Learned estimates of DFT results for materials that may not exist (not first-principles results).

* GaBeNi (space group Imma): ML-r2SCAN meta-GGA plasma energy ħω_p 5.4 eV
* IrPd3In4 (space group P4/mmm): ML-r2SCAN meta-GGA plasma energy ħω_p 6.2 eV
* Ta5C4N (space group I4/m): ML-r2SCAN meta-GGA r2SCAN plasma frequency 7.2 eV
* Sr5O4 (space group P4/nmm): ML-r2SCAN meta-GGA plasma energy ħω_p 2.0 eV
* MgLa2HfAs4 (space group P2/m): ML-r2SCAN meta-GGA plasma energy ħω_p 1.5 eV
* BeSn2Ge2 (space group R-3m): ML-r2SCAN meta-GGA r2SCAN plasma frequency 4.4 eV
* CsTh2Te3 (space group P-3m1): ML-r2SCAN+rVV10 plasma energy ħω_p 2.6 eV
* Ti26Zn6C3N13 (space group I422): ML-r2SCAN meta-GGA plasma energy ħω_p 2.1 eV
* La8PdIn2 (space group Immm): ML-r2SCAN meta-GGA plasma energy ħω_p 2.4 eV
* La3GaSi (space group P2_1/m): ML-r2SCAN meta-GGA plasma energy ħω_p 1.8 eV
* La2Ni4IrGe3 (space group P-4m2): ML-r2SCAN meta-GGA plasma energy ħω_p 3.5 eV
* Sc2Ga3Ag10Ir (space group Amm2): ML-r2SCAN meta-GGA plasma energy ħω_p 3.9 eV
* Mg5Si3 (space group I4/mcm): ML-r2SCAN meta-GGA plasma energy ħω_p 3.4 eV
* TaRh4Pt7 (space group P-1): ML-r2SCAN meta-GGA plasma energy ħω_p 4.0 eV
* Zr3Sc4Ga13 (space group Pccm): ML-r2SCAN meta-GGA plasma energy ħω_p 3.0 eV
* Co2TcTe4 (space group C2/m): ML-r2SCAN+rVV10 plasma energy ħω_p 2.0 eV
* Pt2InGa4 (space group R-3m): ML-r2SCAN meta-GGA plasma energy ħω_p 6.5 eV
* Ti4Mn2Ga5 (space group P2/m): ML-r2SCAN meta-GGA plasma energy ħω_p 2.7 eV
* Ca8AgAu2 (space group Cm): ML-r2SCAN meta-GGA plasma energy ħω_p 2.6 eV
* Hf2CrB2 (space group P4/mbm): ML-r2SCAN meta-GGA plasma energy ħω_p 2.7 eV
* HfMgZrMnCo2Pd2 (space group Cm): ML-r2SCAN meta-GGA plasma energy ħω_p 3.0 eV
* Rh2FeGe (space group Pmmn): ML-r2SCAN meta-GGA plasma energy ħω_p 4.7 eV
* GdHf2Si2 (space group I4/mmm): ML-r2SCAN meta-GGA plasma energy ħω_p 3.4 eV
* Sc4NbSnC4 (space group P-3m1): ML-r2SCAN meta-GGA plasma energy ħω_p 3.4 eV